Estimated by a model fitted to DFT

{"compound": "wurtzite AlN", "space_group": "P63mc", "system": "complex of an As_N substitution and a Be_Al substitution", "method": "surrogate HSE06", "binding energy evaluated at the valence band's top [eV]": 3.08}
{"compound": "monoclinic ZrO2", "space_group": "P21/c", "system": "one Mg atom in place of a host Zr atom and Y at a site normally held by Zr on neighbouring sites", "method": "ML-estimated HSE06", "remark": "shallow levels aren't counted", "ε(+1/0) above the valence band maximum [eV]": 0.62}
{"compound": "Y2O3", "system": "N interstitial in the +3 charge state, bixbyite", "method": "surrogate HSE06", "migration energy [eV]": 1.01}
{"compound": "rhombohedral LaAlO3", "space_group": "R-3c", "system": "one Y atom in place of a host Al atom paired with substitutional Y on the La site at nearest-neighbour distance", "method": "ML-HSE06", "fixed-charge binding energy (q = +1) [eV]": 0.2}
{"compound": "β-Ga2O3", "system": "Ti_Ga-H_i complex", "method": "ML-HSE06", "remark": "shallow levels aren't counted", "transition level above valence band (+2/+1) [eV]": 3.12}
{"compound": "wurtzite GaN", "space_group": "P63mc", "system": "complex of Hf replacing a Ga atom and Ta substituting for Ga", "method": "ML-predicted HSE06", "complex binding energy for total charge +1 [eV]": 0.39}
{"compound": "quartz (SiO2)", "space_group": "P3221", "system": "single O vacancy paired with an extra Cu atom between lattice sites at nearest-neighbour distance", "method": "ML-predicted HSE06", "binding energy (positive if they attract) (v_O(+2) + Cu_i(+2) → v_O–Cu_i(+4)) [eV]": -2.41}
{"compound": "β-Si3N4", "system": "complex of C replacing a Si atom and a Zr atom occupying a Si site", "method": "surrogate HSE06", "charge-conserving binding energy for C_Si(+1) + Zr_Si(0) → C_Si–Zr_Si(+1) [eV]": 1.03}